| formula | theory | remark | n-type barrier height [eV] |
|---|---|---|---|
| Mg(0001) contact to MnTe(10-10), coincidence cell 2 | ML-r2SCAN+rVV10 with HSE06 band edges | this method failed a lab check | 0.5 |
| NbTe2(20-1) contact to Ba4Sb2O(001) | ML-r2SCAN+rVV10 with HSE06 band edges | this method failed a lab check | 1.0 |
| ZrNi3(10-10) contact to CdO(100) | ML-r2SCAN+rVV10 with HSE06 band edges | this method failed a lab check | -1.0 |
| CaAg(001) contact to Si(111), coincidence cell 2 | ML-r2SCAN+rVV10 with HSE06 band edges | this method failed a lab check | 0.5 |
| Pmmn RuB2(110) on R-3c GaF3(10-14) | ML-r2SCAN+rVV10 with HSE06 band edges | this method failed a lab check | 2.0 |
| I4/m Nb5Se4(110) on P63/mmc K3As(0001) | ML-r2SCAN+rVV10 with HSE06 band edges | this method failed a lab check | 0.2 |
| P63/mmc Re(10-10) on R3m Sb2TeSe2(0001) | ML-r2SCAN+rVV10 with HSE06 band edges | this method failed a lab check | 0.0 |
| CoAl(100) contact to MoSe2(0001) | ML-r2SCAN+rVV10 with HSE06 band edges | this method failed a lab check | 0.6 |
| Be(0001) contact to Cu2O(110) | ML-r2SCAN+rVV10 with HSE06 band edges | this method failed a lab check | 1.0 |
| Pm-3m YMg(100) on Fm-3m SrO(100) | ML-r2SCAN+rVV10 with HSE06 band edges | this method failed a lab check | 0.3 |
| Pm-3m RuAl(100) on F-43m InP(110) | ML-r2SCAN+rVV10 with HSE06 band edges | this method failed a lab check | 0.4 |
| Ni2Si(001) contact to TlBr(110) | ML-r2SCAN+rVV10 with HSE06 band edges | this method failed a lab check | 0.2 |
| PdGe(111) contact to Rb2O(111) | ML-r2SCAN+rVV10 with HSE06 band edges | this method failed a lab check | 1.9 |
| P63/mmc Ti(0001) on Pnma SrCaSn(001) | ML-r2SCAN+rVV10 with HSE06 band edges | this method failed a lab check | 0.3 |
| Ti3AlC2(0001) contact to MgSe2(100) | ML-r2SCAN+rVV10 with HSE06 band edges | this method failed a lab check | 1.3 |
| P4/mmm NbIr(101) on P4mm HgTiO3(100) | ML-r2SCAN+rVV10 with HSE06 band edges | this method failed a lab check | 0.1 |
| Ti5Si4(001) contact to RbBr(100) | ML-r2SCAN+rVV10 with HSE06 band edges | this method failed a lab check | 0.9 |
| NbRu(101) contact to SnO2(100) | ML-r2SCAN+rVV10 with HSE06 band edges | this method failed a lab check | -0.5 |
| NbP(001) contact to NaErS2(10-14) | ML-r2SCAN+rVV10 with HSE06 band edges | this method failed a lab check; 4f levels left out | 0.5 |
| β-W(110) contact to MgZnTe2(112) [P-4m2] [zincblende (110)] | ML-r2SCAN+rVV10 with HSE06 band edges | this method failed a lab check | 1.0 |
| Nb5Te4(100) contact to cubic CdS(110) | ML-r2SCAN+rVV10 with HSE06 band edges | this method failed a lab check | 0.1 |
| PtCoO2(0001) contact to Rb2O(111) | ML-r2SCAN+rVV10 with HSE06 band edges | this method failed a lab check | 2.0 |
| NbSb2(20-1) contact to Cu2MgSiSe4(010) | ML-r2SCAN+rVV10 with HSE06 band edges | this method failed a lab check | 1.2 |
| Fddd TiSi2(111) on P63/mmc LiO(10-10) | ML-r2SCAN+rVV10 with HSE06 band edges | this method failed a lab check | 2.8 |
| Cmcm ZrGe2(010) on Pc Ag2ZnSiS4(010), fit 2 | ML-r2SCAN+rVV10 with HSE06 band edges | this method failed a lab check | 1.0 |
| Y3Ge5(011) contact to Sb2Se3(100) | ML-r2SCAN+rVV10 with HSE06 band edges | this method failed a lab check | 0.3 |
| CoB(001) contact to K2PtS2(011) | ML-r2SCAN+rVV10 with HSE06 band edges | this method failed a lab check | 0.8 |
| P63/mmc Co(10-10) on Fm-3m Li2S(111) | ML-r2SCAN+rVV10 with HSE06 band edges | this method failed a lab check | 1.5 |
| Pt3Si(10-1) contact to AlP(110) | ML-r2SCAN+rVV10 with HSE06 band edges | this method failed a lab check | 0.8 |
| CuAl(001) contact to rhombohedral MoS2(0001), coincidence cell 2 | ML-r2SCAN+rVV10 with HSE06 band edges | this method failed a lab check | 0.5 |
| W2C(101) contact to Ba5Ta4O15(0001) | ML-r2SCAN+rVV10 with HSE06 band edges | this method failed a lab check | 0.3 |
| cubic TaN(100) contact to AlF3(11-20) | ML-r2SCAN+rVV10 with HSE06 band edges | this method failed a lab check | 2.6 |